# Neural-network predictions for materials that may not exist

ML-DFT-HSE06 run on SrMnNp2S4 (space group #63) finished: predicted VBM–CBM gap = 0.24 eV
ML-DFT-r2SCAN run on amorphous Al63Ta37 oxynitride with 55% N (remark: a learned potential made the glass) finished: total dielectric constant (electronic + ionic) = 15.3
ML-DFT-r2SCAN run on EuNi5P3 (space group #63), neutral Eu-site vacancy, Eu-rich limit finished: E_f = 3.33 eV
ML-DFT-r2SCAN run on YbAmSn2O7 (space group #227) (remark: without LO-TO splitting) finished: highest optical phonon frequency at Γ = 699 1/cm